Predictions of a model fitted to DFT for known or invented materials (not first-principles results):

AlGaGeNi (#6) | ML-r2SCAN | absorption cross section per particle volume (C$_{abs}$/V) for a small sphere immersed in water, 700 to 1350 nm: 3.79 μm²/μm³
AuPb$_2$Te (#166) | ML-r2SCAN+rVV10 | absorption cross section per particle volume (C$_{abs}$/V) for a small sphere immersed in water, 700 to 1350 nm: 3.51 μm²/μm³
LaYAu2 (P4/m) | ML-r2SCAN | absorption cross section per particle volume (C$_{abs}$/V) for a small sphere immersed in water, 700 to 1350 nm: 5.30 μm²/μm³
AgCu$_4$Pt$_4$Sc$_3$ (#160) | ML-r2SCAN | absorption cross section per particle volume (C$_{abs}$/V) for a small sphere immersed in water, 700 to 1350 nm: 5.12 μm²/μm³